crystal; space group; case; theory; remark; E_vac − E_VBM [eV]
cobalt blue (CoAl₂O₄); -; (001) slab, from the bulk band edges; ML-HSE06; -; 6.61
YCuSe₂; P2/m; (311̄) slab, from the bulk band edges; ML-r2SCAN; -; 4.79
KPr2AgS4; Cmcm; (101) surface, from the bulk band edges; ML-r2SCAN+rVV10; 4f levels left out; 4.99
PoSO; P2₁/m; (100) slab, from the bulk band edges; ML-HSE06; -; 6.00
K₄RuF₆; P1̄; (001) slab, from the bulk band edges; ML-HSE06; -; 3.55
InGeSe₃; P3̄1m; (0001) slab, from the bulk band edges; ML-HSE06; -; 6.26
ScSbO₄; P3₂21; (011̄1) slab, from the bulk band edges; ML-HSE06; -; 8.71
CsDySe₂; R3̄m; (0001) slab, from the bulk band edges; ML-r2SCAN+rVV10; 4f levels left out; 1.78
SrMgAsBr; R-3m; (0001) surface, from the bulk band edges; ML-r2SCAN+rVV10; -; 5.18
Rb4BeAs2; R-3m; (10-14) surface, from the bulk band edges; ML-HSE06; -; 2.56
SrGe₂O₅; C2/c; (100) slab, from the bulk band edges; ML-HSE06; -; 7.71
PbBAsO₅; P3₁21; (101̄4) slab, from the bulk band edges; ML-HSE06; -; 8.29
NiPdRh2O6; Pna21; (120) surface, from the bulk band edges; ML-HSE06; -; 6.52
Cu₂Lu₂O₅; I4₁/amd; (001) slab, from the bulk band edges; ML-r2SCAN; -; 5.77
KYO2; R-3m; (10-11) surface, from the bulk band edges; ML-r2SCAN; -; 3.59
SrLaBW₃O₁₃; P1̄; (011) slab, from the bulk band edges; ML-r2SCAN+U; -; 7.90